Estimates, from a fitted model

Columns: ML-estimated heat of formation [eV/atom]; ML-estimated atomic volume Ω [Å³]
rhodium bromide (RhBr3) -0.59, 25.5
nickel samarium germanide (Ni2SmGe) -0.64, 16.71
CdSiB2F12 -3.0, 12.71
Na2PtF6 (P-3m1) -2.3, 12.91
Cs-Cu compound CsCu7 0.07, 17.37
lithium germanide (Li17Ge4) -0.33, 16.09
FeTeO4 -1.4, 11.92
BaAs6 -0.39, 27.1
thulium hafnium iron antimonide (Tm6HfFeSb3) -0.8, 24.6
Ta0.98P0.02N0.996 -1.2, 10.82
potassium lithium oxide (KLiO) (I4/mmm) -1.6, 14.93
hafnium telluride (Hf11Te10) -0.79, 23.1
thallium tin oxide (Tl2Sn2O7) -1.4, 12.70
K2Se2 -1.1, 35.3
Ti-Ni compound TiNi2 -0.37, 12.41
cesium phosphide (CsP3) -0.38, 32.2
cobalt zirconium oxide (CoZrO3) -2.7, 11.24
Mn2Hg3S3O16 -1.4, 13.09
europium bismuth oxide (Eu3Bi5O12) -2.2, 16.22
AgAsO2 -1.0, 14.91
aluminum cadmium oxide (Al0.45Cd0.55O) -2.3, 12.04
H3BN2 -0.50, 8.56
potassium lutetium bromide (K3LuBr6) -2.1, 35.4
Ni2Sb2O7 -1.5, 10.73